- In2GeS4 (C2/m, no. 12), pair of In_Ge and Ge_In antisite defects, charge: 0: ML-r2SCAN+rVV10 energy to exchange two nearby atoms 0.25 eV
- SnZrO3(001) (Cmce, no. 64), from the bulk band edges: ML-hybrid DFT (HSE06) ionization energy 5.67 eV